{"formula": "CsAg8Cl17", "sg": "C2/m", "xc": "ML-GGA-PBEsol", "resistivity ρ at 300 K [micro-ohm cm]": 111}
{"formula": "MnReGe2", "sg": "P63/mmc, hexagonal", "xc": "ML-GGA-PBEsol", "resistivity ρ at 300 K [micro-ohm cm]": 72}
{"formula": "Ti5CP4", "sg": "Pnma, orthorhombic", "xc": "ML-r²SCAN", "resistivity ρ at 300 K [micro-ohm cm]": 51}
{"formula": "ZnRhGa", "sg": "Pnma", "xc": "ML-r²SCAN", "resistivity ρ at 300 K [micro-ohm cm]": 17.5}
{"formula": "Ca5Mn5Sn2Ge3", "sg": "P4/nmm", "xc": "ML-GGA-PBEsol", "resistivity ρ at 300 K [micro-ohm cm]": 140}
{"formula": "Co14La3Ge3B5", "sg": "R-3m, rhombohedral", "xc": "ML-PBEsol + spin-orbit coupling", "resistivity ρ at 300 K [micro-ohm cm]": 56}
{"formula": "VHoB4", "sg": "Cmmm, orthorhombic", "xc": "ML-r²SCAN", "resistivity ρ at 300 K [micro-ohm cm]": 28.0}
{"formula": "Ta4C3", "sg": "C2/m, monoclinic", "xc": "ML-r²SCAN", "resistivity ρ at 300 K [micro-ohm cm]": 29.6}